A fitted model's guesses (not simulated directly)

According to ML-r²SCAN+rVV10, amorphous Ag10S77Te13 (remark: a learned potential made the glass) has a mass per unit volume of 3.43 g/cc.
At the ML-r²SCAN+rVV10 level, a-Se-Te-Ge (37 at.% Te and 15 at.% Ge, balance Se) (remark: a learned potential made the glass) shows a mass per unit volume of 4.84 g/cc.
At the ML-r2SCAN level, Ta-B-Nb metallic glass (29 at.% B and 8 at.% Nb, balance Ta) (remark: a learned potential made the glass) shows a mass per unit volume of 14.04 g/cc.
According to ML-r²SCAN+rVV10, a-Zr₃₅.₂B₂.₃Al₁.₆O₃₀.₅N₃₀.₅ (remark: a learned potential made the glass) has a mass per unit volume of 5.40 g/cc.
At the ML-r²SCAN+rVV10 level, amorphous S49Ta21Zr22B8 oxide (remark: a learned potential made the glass) shows a mass per unit volume of 4.25 g/cc.
At the ML-r²SCAN+rVV10 level, amorphous Al75Zr19Si6 oxynitride with 50% N (remark: a learned potential made the glass) shows a mass per unit volume of 3.69 g/cc.
According to ML-r²SCAN+rVV10, a-Zn-P-In-O (cation ratio Zn:P:In = 56:41:3) (remark: a learned potential made the glass) has a mass per unit volume of 4.03 g/cc.
At the ML-r2SCAN level, W-Fe-Zr metallic glass (14 at.% Fe and 7 at.% Zr, balance W) (remark: a learned potential made the glass) shows a mass per unit volume of 16.23 g/cc.